Estimated by a model fitted to DFT

a hexagonal Mg(10-10)/α-GaF3(01-12) stack was studied in estimated r²SCAN+rVV10 (remark: this method failed a lab check: work of separation), where its interfacial work of separation equals 2.1 J/m^2. Within estimated r²SCAN+rVV10, Im-3m Nb(110) on Pnma CaSnO3(001) (remark: this method failed a lab check: work of separation) is found to have an interfacial work of separation of 4 J/m^2. Within estimated r²SCAN+rVV10, Fm-3m Co2MnSi(111) on R-3m KPrTe2(10-14) (remark: this method failed a lab check: work of separation) is found to have an interfacial work of separation of 1.7 J/m^2. a tetragonal RbN3(100)/cubic HfO2(111) stack was studied in estimated r²SCAN+rVV10, where its interfacial work of separation equals 0.6 J/m^2. Ni(001)/V-terminated V3Si(001) was studied in estimated r²SCAN+rVV10 (remark: this method has passed no lab check, and failed one on pairs that react), where its interfacial work of separation equals 5 J/m^2. Within estimated r²SCAN+rVV10, a 3C-Ag(110)/orthorhombic Ca2Sn(001) stack (remark: this method failed a lab check: work of separation) is found to have an interfacial work of separation of 1.5 J/m^2. P63/mmc MgMoN2(0001) on Pbcn CaNb2O6(100) was studied in estimated r²SCAN+rVV10, where its interfacial work of separation equals 3.2 J/m^2. a delafossite PtCoO2(01-12)/tetragonal AgLaOS(102) stack was studied in estimated r²SCAN+rVV10 (remark: this method failed a lab check: work of separation), where its interfacial work of separation equals 1.2 J/m^2. Within estimated r²SCAN+rVV10, a B1 NdTe(100)/tetragonal PaAs2(001) stack is found to have an interfacial work of separation of 1 J/m^2. Within estimated r²SCAN+rVV10, a cubic Mo3Si(110)/orthorhombic LaYO3(001) stack (remark: this method failed a lab check: work of separation) is found to have an interfacial work of separation of 2.2 J/m^2. Within estimated r²SCAN+rVV10, a cubic LaH2(111)/rhombohedral NiS(02-21) stack is found to have an interfacial work of separation of 2.5 J/m^2. Within estimated r²SCAN+rVV10, Im-3m Ra(110) on Pnma HfSi(001) is found to have an interfacial work of separation of 1.2 J/m^2. Within estimated r²SCAN+rVV10, a tetragonal CaO2(001)/orthorhombic antiperovskite Ba3GeO(010) stack is found to have an interfacial work of separation of 0.9 J/m^2. Be(0001)/N-terminated tungsten carbide-type TaN(10−12) was studied in estimated r²SCAN+rVV10 (remark: this method has passed no lab check, and failed one on pairs that react), where its interfacial work of separation equals 2.9 J/m^2. Within estimated r²SCAN+rVV10, I41md TaP(101) on R-3m B6As(10-11) (remark: this method failed a lab check: work of separation) is found to have an interfacial work of separation of 2.5 J/m^2. Cmcm NaAlF4(010) on Fm-3m SnF3(100) was studied in estimated r²SCAN+rVV10, where its interfacial work of separation equals 0.3 J/m^2.